# Estimates from a network trained on simulations

compound & symmetry & system & theory & remark & result \\
\hline
trigonal Sb2Te(0001) on top of cubic indium phosphide (111)B & - & - & ML-r²SCAN+rVV10 & this method failed a lab check & work of separation 0.54 J/m2 \\
(110) Ir5O30Ta9 surface & C2 & - & ML-r2SCAN meta-GGA & - & specific surface energy 1.47 J/m2 \\
amorphous 53.8Y2O3–27.7SiO2–18.5HfO2 (mol%) & - & - & ML-r²SCAN+rVV10 & a learned potential made the glass & E 111 GPa \\
Cs3MoO5 & Ibam & - & ML-r²SCAN+U and HSE06 & - & static dielectric constant κ 8.5 \\
(20-1) Ca8O16Zn2Zr3 surface & C2/m & from the bulk band edges & ML-r2SCAN meta-GGA & - & ionization potential (IP) 5.07 eV \\
P213 ZrOS(110) on I4/mmm Ca4As2O(101) & - & - & ML-r²SCAN+rVV10 & this method failed a lab check & work of separation 1.19 J/m2 \\
hexagonal yttrium disilicide (11-20) deposited on orthorhombic Cu2MgSiSe4(110) & - & - & ML-r²SCAN+rVV10 with HSE06 band edges & this method failed a lab check & barrier height Φ_Bn 0.92 eV \\
B3Cd5FO9 & Cm & - & ML-HSE06 hybrid DFT & - & predicted E_gap 3.28 eV \\
amorphous As32Ga14Ge54 & - & - & ML-r²SCAN with HSE06's shift & a learned potential made the glass; this method failed a lab check & predicted Tauc band gap 0.62 eV \\
iridium (Ir) & P63/mmc & dilute Ni impurity & ML-r2SCAN meta-GGA & - & E_sol relative to the pure solute element 0.20 eV \\
Cs2Pd4O3 & Pna21 & (100) surface & ML-RPBE & - & adsorption energy of atomic nitrogen at the GGA-RPBE level 1.50 eV \\
Bi3Ni2Pd2Zn4 & Immm & - & ML-r2SCAN meta-GGA & - & predicted E_gap 0.00 eV \\
Br12Ca5Ge & C2/m & - & ML-r²SCAN+rVV10 & - & m_h 4.9 m₀ \\
amorphous 32.3La2O3–49.6SiO2–18Y2O3 (mol%) & - & - & ML-r2SCAN meta-GGA & a learned potential made the glass & predicted E_gap (incl. tail states) 4.40 eV \\
potassium ditelluride (K2Te2) & P63/mmc & - & ML-r²SCAN+rVV10 & - & bulk modulus K 15.0 GPa \\
barium(110) deposited on hafnium carbide (110) & - & - & ML-r²SCAN+rVV10 & this method failed a lab check & work of separation 2.50 J/m2 \\